# Machine-learning estimates

Ba2ZrTiN4 (P4mm, #99)
functional: ML-r²SCAN
high-frequency dielectric constant: 7.24

KPaO3 (R-3c, #167)
functional: ML-r²SCANh
high-frequency dielectric constant: 3.80

Zn7Ga2SiN8 (R-3m, #166)
functional: ML-r²SCAN
r2SCAN-calculated ε_inf: 6.78

TlEr2Ta2O8(AsO4) (C2/c, #15)
functional: ML-PBE0
high-frequency dielectric constant: 4.04

Li8ThTe6 (R-3)
functional: ML-r²SCAN and r²SCAN+rVV10
high-frequency dielectric constant: 5.64

K5Cu3O4 (P-1, #2)
functional: ML-r²SCAN+U+rVV10 and HSE06
high-frequency dielectric constant: 3.05

Al2O2Se (Imm2)
functional: ML-HSE06
high-frequency dielectric constant: 3.69

Ge4S7F2 (C2, #5)
functional: ML-HSE06
high-frequency dielectric constant: 4.08

FeTi6SbO16 (C2/m)
functional: ML-PBEsol+U, on the structure from r²SCAN+U
high-frequency dielectric constant: 7.39

Mg2MnO2(BO3) (Pbam)
functional: ML-HSE06
high-frequency dielectric constant: 3.46

C26H36N2O4 (P-1, #2)
functional: ML-r²SCAN and r²SCAN+rVV10
high-frequency dielectric constant: 2.77

LiCa3Si2N5 (C2/c, #15)
functional: ML-r²SCAN
r2SCAN-calculated ε_inf: 4.65

Sr2Ca2As2O (I4/mmm)
functional: ML-r²SCAN
high-frequency dielectric constant: 6.77

K2Hf3TeS6 (P21)
functional: ML-HSE06
high-frequency dielectric constant: 5.74

La6AlGaFe2S14 (C2, #5)
functional: ML-r²SCAN and PBEsol+U
high-frequency dielectric constant: 7.45

Tl2TcTeO6 (R3, #146)
functional: ML-r²SCAN
r2SCAN-calculated ε_inf: 6.28

AsLu3Se6 (P21/m)
functional: ML-HSE06
high-frequency dielectric constant: 8.8

CoGa2TiO6 (Pnnm, #58)
functional: ML-HSE06
high-frequency dielectric constant: 4.13

FrFeTe2 (Immm, #71)
functional: ML-HSE06
high-frequency dielectric constant: 6.39

Ag2MnF6 (P-3)
functional: ML-HSE06
high-frequency dielectric constant: 3.26

Zn4Sb2Te (I-42d, #122)
functional: ML-r²SCAN and r²SCAN+rVV10
high-frequency dielectric constant: 15.2

Sr5Se4Te (P-6m2, #187)
functional: ML-HSE06
high-frequency dielectric constant: 4.81

HgAl2Se2 (R-3m, #166)
functional: ML-HSE06
high-frequency dielectric constant: 6.48

barium disulfide (Cmce, #64)
functional: ML-HSE06
high-frequency dielectric constant: 4.41